Properties predicted by machine learning:

With ML-r2SCAN+rVV10, we obtain for the interface between TiAl(101) and TiSi(210) (remark: this method failed a lab check) an ideal work of separation of 3.11 J m-2.

Calculations on tetragonal Ni$_{3}$P(101)/orthorhombic Sr$_{2}$Ta$_{2}$O$_{7}$(010) with ML-r2SCAN+rVV10 (remark: this method failed a lab check) yield an ideal work of separation of 0.99 J m-2.